These calculated values have been blurred a little, so none is exact

When the complex formed by N substituting for O and a Li interstitial (N_O–Li_i) in monoclinic HfO2 (P2_1/c) is calculated with approximate HSE (remark: some electrons of N_O–Li_i(-2) may be the host's own), the (0/-2) CTL above the VBM is 5.82 eV.